Surrogate-model predictions for possibly hypothetical materials

Within ML-r²SCAN+rVV10 with HSE06 band edges, the point defect V_Mg in MgAl₂Se₄ [R-3m] (in the growth limit that most favours this defect) (remark: further charges may be stable) is found to have a defect formation energy E^f for a mid-gap Fermi level of 1.58 eV.
Within ML-r²SCAN+rVV10 with HSE06 band edges, P on S's site in Tl2SeS3 [Pm] (in the growth that favours it most) (remark: further charges may be stable) is found to have a defect formation energy E^f for a mid-gap Fermi level of 1.89 eV.
The point defect Cl_O in orthorhombic aluminum molybdate (in the growth limit that most favours this defect) was studied in ML-r²SCAN with HSE06 band edges (remark: further charges may be stable), where its defect formation energy E^f for a mid-gap Fermi level equals 1.09 eV.
Within ML-r²SCAN with HSE06 band edges, the point defect Ta_Cu in copper germanium sulfide [Cc] (in the growth limit that most favours this defect) (remark: further charges may be stable) is found to have a defect formation energy E^f for a mid-gap Fermi level of 3.55 eV.
Within ML-r²SCAN+rVV10 with HSE06 band edges, the point defect Sb_Te in cadmium telluride [P6₃mc] (in the growth limit that most favours this defect) (remark: further charges may be stable) is found to have a defect formation energy E^f for a mid-gap Fermi level of 0.59 eV.
Within an ML model of the study of a defect (r²SCAN, against HSE06's band edges, with one trapped carrier's self-interaction removed), the point defect Bᵢ in CaBi₂O₆ [P-31m] (remark: further charges may be stable) is found to have a mid-gap defect formation energy in the most favourable chemical-potential limit of 0.84 eV.
The point defect Si_P in tetragonal niobyl phosphate (in the growth limit that most favours this defect) was studied in ML-r²SCAN with HSE06 band edges (remark: further charges may be stable), where its defect formation energy E^f for a mid-gap Fermi level equals 0.81 eV.
Interstitial Rb in Rb2UO4 [I4/mmm] (in the growth that favours it most) was studied in ML-r²SCAN with HSE06 band edges (remark: further charges may be stable), where its defect formation energy E^f for a mid-gap Fermi level equals 0.25 eV.
Interstitial Mg in Hg5CaO6 [C2/m] was studied in an ML model of the study of a defect (r²SCAN, against HSE06's band edges, with one trapped carrier's self-interaction removed) (remark: further charges may be stable), where its mid-gap defect formation energy in the most favourable chemical-potential limit equals 1.71 eV.
The point defect V_Nb in ordered CsTa₀.₅Nb₀.₅O₃ [R3] (in the growth limit that most favours this defect) was studied in ML-r²SCAN with HSE06 band edges (remark: further charges may be stable), where its defect formation energy E^f for a mid-gap Fermi level equals 3.58 eV.
The point defect N_As in BeZnSi₂As₄ [I-4] (in the growth limit that most favours this defect) was studied in ML-r²SCAN with HSE06 band edges (remark: further charges may be stable), where its defect formation energy E^f for a mid-gap Fermi level equals 2.51 eV.
The point defect Sb_Cu in Sr₂Cu₂S₃ [C2/m] (in the growth limit that most favours this defect) was studied in ML-r²SCAN+rVV10 with HSE06 band edges (remark: further charges may be stable), where its defect formation energy E^f for a mid-gap Fermi level equals 2.29 eV.
The point defect Nd_Ca in grossular garnet Ca₃Al₂Si₃O₁₂ (in the growth limit that most favours this defect) was studied in ML-r²SCAN with HSE06 band edges (remark: further charges may be stable), where its defect formation energy E^f for a mid-gap Fermi level equals -0.36 eV.
Within ML-r²SCAN+rVV10 with HSE06 band edges, the point defect S_P in ordered In₀.₈₇₅Ga₀.₁₂₅P [F-43m] (in the growth limit that most favours this defect) (remark: further charges may be stable) is found to have a defect formation energy E^f for a mid-gap Fermi level of -0.07 eV.
Within ML-r²SCAN with HSE06 band edges, the point defect Mgᵢ in ordered ZnGeAs₀.₅P₁.₅ [C2] (in the growth limit that most favours this defect) (remark: further charges may be stable) is found to have a defect formation energy E^f for a mid-gap Fermi level of 2.80 eV.
Within an ML model of the study of a defect (r²SCAN, against HSE06's band edges), interstitial F in Hf2ON2 [P1] (remark: further charges may be stable) is found to have a mid-gap defect formation energy in the most favourable chemical-potential limit of 1.96 eV.
Within ML-r²SCAN with HSE06 band edges, Cl on O's site in Cr2Te2O9 [Pbca] (in the growth that favours it most) (remark: further charges may be stable) is found to have a defect formation energy E^f for a mid-gap Fermi level of 2.02 eV.
Within ML-r²SCAN with HSE06 band edges, the point defect V_B in AgZn₂BS₄ [Pmn2₁] (in the growth limit that most favours this defect) (remark: further charges may be stable) is found to have a defect formation energy E^f for a mid-gap Fermi level of 1.82 eV.
The point defect Ga_Si in yttrium monosilicate [C2/c] was studied in an ML model of the study of a defect (r²SCAN, against HSE06's band edges, with one trapped carrier's self-interaction removed) (remark: further charges may be stable), where its mid-gap defect formation energy in the most favourable chemical-potential limit equals 0.16 eV.
Within ML-r²SCAN+rVV10 with HSE06 band edges, the point defect C_O in Mo₂SeO₃ [P3m1] (in the growth limit that most favours this defect) (remark: further charges may be stable) is found to have a defect formation energy E^f for a mid-gap Fermi level of 2.70 eV.
Within ML-r²SCAN+rVV10 with HSE06 band edges, the point defect Cuᵢ in SrBi₂O₄ [C2/m] (in the growth limit that most favours this defect) (remark: further charges may be stable) is found to have a defect formation energy E^f for a mid-gap Fermi level of 0.98 eV.
Within ML-r²SCAN with HSE06 band edges, the point defect Teᵢ in Cu₃NbTe₄ [P-43m] (in the growth limit that most favours this defect) (remark: further charges may be stable) is found to have a defect formation energy E^f for a mid-gap Fermi level of 2.51 eV.
The point defect F_S in ordered Sb₂Se₀.₇₅S₂.₂₅ [P-1] (in the growth limit that most favours this defect) was studied in ML-r²SCAN+rVV10 with HSE06 band edges (remark: further charges may be stable), where its defect formation energy E^f for a mid-gap Fermi level equals 0.31 eV.
Within ML-r²SCAN with HSE06 band edges, the point defect Mgᵢ in magnesium indium oxide [Cm] (in the growth limit that most favours this defect) (remark: further charges may be stable) is found to have a defect formation energy E^f for a mid-gap Fermi level of -0.73 eV.
Within ML-r²SCAN with HSE06 band edges, interstitial H in Ca2PdSnO6 [P21/c] (in the growth that favours it most) (remark: further charges may be stable) is found to have a defect formation energy E^f for a mid-gap Fermi level of 0.51 eV.
Interstitial F in MgZnAu2F12 [P6322] (in the growth that favours it most) was studied in ML-r²SCAN with HSE06 band edges (remark: further charges may be stable), where its defect formation energy E^f for a mid-gap Fermi level equals 1.56 eV.
Within ML-r²SCAN with HSE06 band edges, Mg on S's site in BaSrY2S5 [P21/m] (in the growth that favours it most) (remark: further charges may be stable) is found to have a defect formation energy E^f for a mid-gap Fermi level of 0.27 eV.
The point defect Mg_Sc in CaScZn₂NO₄ [P-1] was studied in an ML model of the study of a defect (r²SCAN, against HSE06's band edges) (remark: further charges may be stable), where its mid-gap defect formation energy in the most favourable chemical-potential limit equals 0.16 eV.
Se on As's site in Y3AsSe3 [Pm-3m] (in the growth that favours it most) was studied in ML-r²SCAN+rVV10 with HSE06 band edges (remark: further charges may be stable), where its defect formation energy E^f for a mid-gap Fermi level equals -0.70 eV.
Cl on O's site in CsNb3O8 [Cmcm] (in the growth that favours it most) was studied in ML-r²SCAN with HSE06 band edges (remark: further charges may be stable), where its defect formation energy E^f for a mid-gap Fermi level equals -0.12 eV.
The point defect Bi_Si in silicon [Fd-3m] was studied in an ML model of the study of a defect (r²SCAN, against HSE06's band edges) (remark: further charges may be stable), where its mid-gap defect formation energy in the most favourable chemical-potential limit equals 1.41 eV.
Within ML-r²SCAN with HSE06 band edges, the point defect Pd_Al in CaAlO(BO₃) [Ccc2] (in the growth limit that most favours this defect) (remark: further charges may be stable) is found to have a defect formation energy E^f for a mid-gap Fermi level of 2.88 eV.